Surrogate-model predictions

We ran ML-estimated r2SCAN+rVV10 on Fm-3m Pb(100) on P42/mnm V8N(100) and found that its work of separation is 2.52 J/m².

When the Ca₂ZnN₂(001)/CaS(100) interface is calculated with ML-estimated r2SCAN+rVV10, the work of separation is 0.53 J/m².

When the VB(111)/Na(110) interface is calculated with ML-estimated r2SCAN+rVV10, the work of separation is 1.32 J/m².

We ran ML-estimated r2SCAN+rVV10 on the Ba₃SiO₅(001)/YN(100) interface and found that its work of separation is 0.85 J/m².

When Re(0001) on a FeB-structured TiSi(001) substrate is calculated with ML-estimated r2SCAN+rVV10 (remark: this method has passed no lab check, and failed one on pairs that react), the work of separation is 4.22 J/m².

When Fm-3m Au(111) on C2/m TiO(20-1) is calculated with ML-estimated r2SCAN+rVV10, the work of separation is 2.47 J/m².

We ran ML-estimated r2SCAN+rVV10 on the Sc₃InN(100)/Zr₉S₂(001) interface and found that its work of separation is 2.73 J/m².

When the CuBr(110)/CaF₂(110) interface is calculated with ML-estimated r2SCAN+rVV10, the work of separation is 0.33 J/m².

We ran ML-estimated r2SCAN+rVV10 on the HgIn(011̄2)/VIr₃(111) interface and found that its work of separation is 2.67 J/m².

When Pmc21 ScAlN2(110) [wurtzite (10-10)] on Pnma Ca3SiO(100) is calculated with ML-estimated r2SCAN+rVV10, the work of separation is 1.68 J/m².

When the Cs(110)/Ta₂N(0001) interface is calculated with ML-estimated r2SCAN+rVV10, the work of separation is 1.32 J/m².

When the YGe(010)/Cu₃Sn(001) interface is calculated with ML-estimated r2SCAN+rVV10, the work of separation is 2.21 J/m².